Estimates, from a fitted model

For each compound: ML-estimated band gap energy [electronvolts]; ML-estimated highest phonon frequency [THz]; ML-estimated high-frequency dielectric constant; ML-estimated elastic modulus E [GPa]
CuAs0.75P0.25O5.5H4 | 3.46, 89.9, 2.74, 61
Ta2PdSe2S4 | 0.76, 12.3, 15.4, 64
Zn4LiGa5Se12 | 2.52, 10.4, 6.2, 62
Ag3SeBr | 0.83, 5.92, 6.8, 31
Ca5Ge0.1Si2.9 | 1.07, 9.04, 13.2, 69
Nd3GeGaSe7 | 1.84, 7.90, 7.9, 71
Ho2Se3 | 2.01, 6.15, 6.8, 73
Ca2In4Sn2S11 | 1.59, 10.2, 6.8, 58
Eu2MnGe2Se6O | 2.00, 14.3, 6.0, 48
Tl2SBr6 | 2.16, 9.49, 5.6, 21
La0.9Ce0.1Br2.25I0.75 | 3.79, 5.50, 4.08, 33
Cs3KCo2S5 | 1.68, 13.0, 3.90, 25
SbPdO3 | 1.93, 20.7, 6.0, 90
Cs4Na2NiI4Cl4 | 2.61, 7.25, 2.90, 17
Pb0.9Pt0.1Se | 0.34, 3.28, 19.5, 56
Mg2Si0.96Zr0.04O4 | 7.96, 28.9, 2.76, 210
MnGaAsSe | 1.58, 8.29, 8.4, 61
BaTl2SnSe4 | 1.51, 6.77, 7.5, 33
ZnGa6S10 | 3.26, 12.2, 5.4, 70
BaLi0.85Ag0.15Sb | 0.93, 9.65, 9.4, 55
GaBr0.02P0.98 | 2.27, 11.3, 9.1, 130
Ir0.67S1.95As0.05 | 1.47, 14.3, 12.2, 180
Li2EuSnS4 | 2.25, 11.6, 4.89, 56
Bi3BWO9 | 2.97, 36.5, 5.2, 90
CsHf0.6W1.4O6 | 3.46, 29.5, 3.97, 110
monoclinic AgH4C2O2N3 (P21/c, monoclinic) | 4.03, 101, 2.95, 19
monoclinic Na0.09K0.91AsSe2 (Cc, monoclinic) | 1.85, 8.41, 5.7, 22
ZnO0.98N0.02 | 3.22, 17.6, 3.71, 120
orthorhombic KHgBr3 (Pna21, orthorhombic) | 3.18, 6.27, 3.53, 20
PrCs2N4 | 1.55, 42.4, 4.97, 37
Na0.5GePb1.75S3.9O0.1 | 2.10, 14.4, 7.2, 40
HoAlN2 | 3.67, 23.0, 5.4, 210